* monoclinic CsLi$_{2}$TlGeO$_{4}$ [Cm]: ML-r2SCAN+rVV10 predicted E$_{g}$ 3.67 eV
* rhombohedral AlBTe$_{3}$ [R$\bar{3}$c]: ML-PBE0 clamped-ion dielectric permittivity ε(∞) 9.8